- junction between AlN and Ga0.875In0.125N grown on GaN(10−10): ML-HSE06+SOC (remark: this method failed a lab check) hole barrier from the first layer into the second -0.7 eV
- GaAs0.625P0.375/AlAs0.6875P0.3125 on AlP0.4375Sb0.5625(001): ML-HSE06+SOC (remark: this method failed a lab check) hole barrier from the first layer into the second 0.6 eV
- junction between Ga0.9375Al0.0625N and Zn0.75Mg0.25O grown on GaN(0001): ML-HSE06+SOC (remark: this method failed a lab check) hole barrier from the first layer into the second 0.1 eV
- junction between Ga0.1875In0.8125As and In0.75Al0.25As0.5P0.5 grown on In0.8125Al0.1875As(001): ML-HSE06+SOC (remark: this method failed a lab check) hole barrier from the first layer into the second 0.2 eV
- junction between Hg0.5Zn0.5Se0.5Te0.5 and GaSb0.5As0.5 grown on GaSb(001): ML-HSE06+SOC (remark: this method failed a lab check) hole barrier from the first layer into the second -0.5 eV
- junction between CdS and Ga0.6875In0.3125As grown on In0.4375Ga0.5625As(001): ML-HSE06+SOC (remark: this method failed a lab check) hole barrier from the first layer into the second -1.4 eV
- junction between In0.375Ga0.625As0.0625Sb0.9375 and Cd0.5Hg0.5Se grown on In0.75Al0.25As(110): ML-HSE06+SOC (remark: this method failed a lab check) hole barrier from the first layer into the second 1.1 eV
- InP/Zn0.625Cd0.375S0.5Te0.5 on ZnTe(001): ML-HSE06+SOC (remark: this method failed a lab check) hole barrier from the first layer into the second 0.1 eV